Estimates, from a fitted model

# ML-estimated band gap [electron-volts]; ML-estimated θ_D [K]; ML-estimated volume per atom [Å³ per atom]
GeO<sub>1.8</sub>S<sub>0.2</sub>: 4.4 378 14.80
CsGaSnS<sub>4</sub>: 3.1 186 29.7
Ge<sub>0.97</sub>Cr<sub>0.03</sub>Te: 0.65 215 27.2
Sn<sub>0.96</sub>V<sub>0.04</sub>S<sub>2</sub>: 2.0 228 22.7
Ge<sub>0.25</sub>Si<sub>0.75</sub>S<sub>2</sub> [P-3m1]: 3.4 282 23.9
Li0.98Cs0.02GaGe2Se6: 2.5 216 25.2
Y<sub>4</sub>Se<sub>3</sub>O<sub>4</sub>: 1.9 317 18.01
Cu<sub>1.37</sub>Al<sub>0.9</sub>Se<sub>1.63</sub>: 2.4 270 19.84
In<sub>0.9</sub>CuGa<sub>0.1</sub>S<sub>2</sub>: 1.5 280 21.0
Cu1.8Ag0.2ZnSnS4: 1.5 300 20.2
Sr<sub>4</sub>Te<sub>3</sub>S<sub>9</sub>Cl<sub>2</sub>: 2.1 222 26.4
AsNCl2: 3.9 154 24.0
CuIn0.8Ga0.2S2 [I-42d]: 1.6 285 20.7
LiMg3As5Zn4: 1.3 315 20.1
IAsO [P2<sub>1</sub>/c]: 2.6 159 25.5
Ga<sub>2</sub>Si<sub>0.3</sub>TeS<sub>1.7</sub>: 2.2 231 25.3